Estimates, from a fitted model

# ML-estimated Debye characteristic temperature [K]; ML-estimated bulk modulus [GPa]; ML-estimated thermal conductivity k [W m⁻¹ K⁻¹]
Mn₃In₁₄B₃Pd₉ | 235 113 18
CaO₃W | 470 179 4.8
orthorhombic RbLiHfTe₃ [Pnma] | 148 21.5 0.66
YSi5Al | 473 89 20
LuAg | 214 82 43
CrAs2 | 431 121 6.4
Zn₅Ga₄Bi₅ | 180 45.6 2.8
Co1.8Rh0.2P | 463 208 3.2